{"formula": "amorphous Se0.75Sn0.25", "xc": "ML-r2SCAN+rVV10", "remark": "a learned potential made the glass", "density [g/cc]": 4.77}
{"formula": "CsRbPr2Cd2Se6", "sg": "P21/c", "case": "(30-2) surface", "xc": "ML-r2SCAN+rVV10", "E_surf [J m-2]": 0.49}
{"formula": "CaLaRh4Ga2", "sg": "P-6m2, no. 187", "xc": "ML-r2SCAN", "E_form [eV/atom]": -0.69}
{"formula": "SrV4O10", "sg": "P-1, no. 2", "case": "(10-1)-oriented surface", "xc": "ML-r2SCAN", "ionization potential (IP) [eV]": 5.57}
{"formula": "NaWN2", "sg": "Pbca, no. 61", "case": "(101)-oriented surface", "xc": "ML-r2SCAN", "workfunction [eV]": 2.84}
{"formula": "CoSn2(100) on Cu2MgSiS4(110)", "xc": "ML-r2SCAN+rVV10", "remark": "this method failed a lab check", "work of interfacial separation [J m-2]": 0.53}
{"formula": "Ca2In/c-BN(110) Schottky junction", "xc": "ML-r2SCAN with HSE06 band edges", "remark": "this method failed a lab check", "E_c − E_F at the interface [eV]": 2.24}
{"formula": "Zn0.5625Al0.4375/Si0.5Ge0.5 on Si0.75Ge0.25(001)", "xc": "ML-HSE06 with spin–orbit coupling", "remark": "this method failed a lab check", "barrier height for holes going from Zn0.5625Al0.4375 to Si0.5Ge0.5 [eV]": -0.56}
{"formula": "amorphous Ta0.39Si0.39Ti0.22O2.195", "xc": "ML-HSE06", "remark": "a learned potential made the glass", "estimated E_gap (incl. tail states) [eV]": 4.61}
{"formula": "Ga0.4375In0.5625As–GaAs heterointerface, pseudomorphic on GaP(001)", "xc": "ML-HSE06 with spin–orbit coupling", "remark": "this method failed a lab check", "barrier height for electrons going from In0.5625Ga0.4375As to GaAs [eV]": 0.52}
{"formula": "SrBi2O6", "sg": "P-31m, no. 162", "xc": "ML-r2SCAN, quasi-harmonic to first order", "r²SCAN orientation-averaged coefficient of linear thermal expansion at room temperature [ppm/°C]": 6.9}
{"formula": "β-Ga2O3–β-In0.5Al0.5GaO3 heterointerface, pseudomorphic on β-Ga2O3(−201)", "xc": "an ML model of a dielectric-dependent hybrid with spin–orbit coupling", "remark": "this method failed a lab check", "barrier height for electrons going from β-Ga2O3 to β-Al0.5In0.5GaO3 [eV]": 0.11}
{"formula": "Nb2Rh2Pd", "sg": "C2/m", "case": "(10-1) surface", "xc": "ML-r2SCAN", "E_surf [J m-2]": 2.29}
{"formula": "HfNiSi", "sg": "Pnma", "xc": "ML-r2SCAN", "average linear thermal expansion coefficient at room temperature [ppm/°C]": 8.2}
{"formula": "Ti5Pt", "sg": "Cmmm, no. 65", "case": "(010)-oriented surface", "xc": "an ML model of the study of adsorption in HSE06 (starting from r2SCAN's structures)", "energy of adsorption of NH from the Heyd–Scuseria–Ernzerhof (HSE06) functional [eV]": -2.58}
{"formula": "Zr4Sc2C3", "sg": "P-3m1, no. 164", "case": "(0001)-oriented surface", "xc": "ML-r2SCAN", "workfunction [eV]": 4.08}
{"formula": "R3m BaTiO3(11-20) on P2/c ScNbO4(110), fit 2", "xc": "ML-r2SCAN+rVV10 with HSE06 band edges", "barrier height for holes going from BaTiO3 to ScNbO4 [eV]": 0.34}
{"formula": "Ca2ZnO3", "sg": "Pnma, no. 62", "xc": "ML-r2SCAN", "static dielectric constant ε_0": 14.5}
{"formula": "K4YZnAgAs4P2", "sg": "P3m1", "xc": "ML-r2SCAN", "remark": "without LO-TO splitting", "highest-frequency Γ mode without LO–TO splitting [1/cm]": 366}
{"formula": "Ba14Ge3H42Os9", "sg": "P4/mmm", "xc": "ML-r2SCAN+rVV10", "conduction-band effective mass [mₑ]": 1.34}
{"formula": "RuAl2Pt", "sg": "P4/mmm, no. 123", "xc": "ML-HSE06", "estimated bandgap energy [eV]": 0.00}
{"formula": "Nb4AuAl", "sg": "Cmmm, no. 65", "xc": "ML-r2SCAN, quasi-harmonic to first order", "r²SCAN orientation-averaged coefficient of linear thermal expansion at room temperature [ppm/°C]": 7.9}
{"formula": "Al7RuW12O48", "sg": "P1, no. 1", "xc": "ML-HSE06", "estimated bandgap energy [eV]": 2.68}
{"formula": "amorphous Hf0.49Zr0.27Si0.24O2", "xc": "ML-r2SCAN+rVV10", "remark": "a learned potential made the glass", "density [g/cc]": 6.63}